Surrogate-model predictions

α-Ge, Mn_i interstitial beside Bi in place of one Ge atom
functional: ML-predicted HSE06
binding energy (positive if they attract) (Fermi level at mid-gap): -0.07 eV

θ-Al2O3, Sb in interstitial configuration carrying total charge +3
functional: surrogate r2SCAN
migration energy: 1.32 eV

2H-WSe2, Cl on the Se sublattice and K substituting for W side by side
functional: ML-estimated HSE06
remark: shallow levels aren't counted
transition level above valence band (0/-1): 0.53 eV

ordered zincblende SiGe [#216], interstitial vanadium diffusion, q=0
functional: ML-estimated DFT (r2SCAN)
migration barrier: 1.36 eV

bixbyite In2O3, substitutional Sc on the In site directly beside W on the In sublattice
functional: ML-HSE06
binding energy of the pair in charge state +3: 0.16 eV

monoclinic HfO2 [P21/c], Cu_i-O_i complex
functional: estimated HSE06
binding energy at E_F = the host's own trapped hole's level: -1.27 eV

zircon, ZrSiO4, Ti-on-Zr substitution and interstitial K side by side
functional: ML-HSE06
complex binding energy for total charge -1: 1.57 eV

monoclinic ZrO2, Sb replacing a Zr atom paired with interstitial Li
functional: ML-HSE06
charge-conserving binding energy for Sb_Zr(+1) + Li_i(+1) → Sb_Zr–Li_i(+2): -0.02 eV